ML-r2SCAN meta-GGA gives InCd2LiSe4 in Pmn2_1 a longitudinal d_max of 7 pC/N.
ML-r2SCAN meta-GGA predicts that In2VTiY in I-4m2 has a spin polarization P at the Fermi energy of 1 %.
ML-r2SCAN meta-GGA gives Co2Ge in I4/mmm a C33 of 265 GPa.
ML-r2SCAN meta-GGA predicts that K2PbSe2O6 in R-3m has a non-SOC r2SCAN band gap of 3.6 eV.